Q: What does ML-HSE06 give for Hg6Mg7F26 (Immm)?
A: The below-gap reflectance is 0.046.

Q: What does ML-HSE06 give for Al5Mo2O12 (C2/m)?
A: The below-gap reflectance is 0.12.

Task: estimate the ML-HSE06 result for Ba5GeS6 (C2/m).
Answer: below-gap reflectance 0.15

Q: What does ML-r2SCAN give for AgZnVO4 (I-4)?
A: The below-gap reflectance is 0.11.

Task: estimate the ML-r2SCAN result for YP3O9 (P21/m).
Answer: below-gap reflectance 0.051

Task: estimate the ML-HSE06 result for RbSmS2 (R-3m).
Answer: below-gap reflectance 0.12

Q: What does ML-r2SCAN give for Ca2LaAgS4 (P2/m)?
A: The below-gap reflectance is 0.17.

Q: What does ML-r2SCAN give for In2(SeO3)F2 (Pnma)?
A: The below-gap reflectance is 0.09.

Task: estimate the ML-HSE06 result for CrFe11H2O18 (P-3).
Answer: below-gap reflectance 0.17

Q: What does ML-HSE06 give for Li3ErVPO8 (P-3m1)?
A: The below-gap reflectance is 0.08.

Q: What does ML-r²SCAN and HSE06 give for MgGaCrO4 (Imma)?
A: The below-gap reflectance is 0.10.

Q: What does ML-HSE06 give for BaZr(BO3)2 (R-3c)?
A: The below-gap reflectance is 0.08.

Task: estimate the ML-r2SCAN result for Sr2LaScO5 (P2_12_12_1).
Answer: below-gap reflectance 0.11

Q: What does ML-r2SCAN give for Na3Be2P7 (P4/nmm)?
A: The below-gap reflectance is 0.19.

Task: estimate the ML-r²SCAN and r²SCAN+rVV10 result for CdCN3H6Cl3 (C2/c).
Answer: below-gap reflectance 0.065

Task: estimate the ML-r²SCAN+U and HSE06 result for ordered Mg0.5Zn0.5V2O5 (Amm2).
Answer: below-gap reflectance 0.10

Task: estimate the ML-r2SCAN result for Al2ZnHg3Te2Se11 (C2).
Answer: below-gap reflectance 0.25

Q: What does ML-HSE06 give for NaBeP (P4/nmm)?
A: The below-gap reflectance is 0.19.

Task: estimate the ML-r2SCAN result for BaZr5Ti2GeO17 (Pc).
Answer: below-gap reflectance 0.13

Q: What does ML-HSE06 give for Ba12Ta8Ir4Se27O9 (P2_1/m)?
A: The below-gap reflectance is 0.19.

Task: estimate the ML-HSE06 result for Bi3Te4O10Cl5 (C2/m).
Answer: below-gap reflectance 0.14

Task: estimate the ML-r2SCAN result for K4O(SO4) (P21/m).
Answer: below-gap reflectance 0.043

Task: estimate the ML-r2SCAN result for Sm3Nb6AlO21 (P2_1).
Answer: below-gap reflectance 0.14

Task: estimate the ML-HSE06 result for wadeite-type Tl2TiSi3O9.
Answer: below-gap reflectance 0.10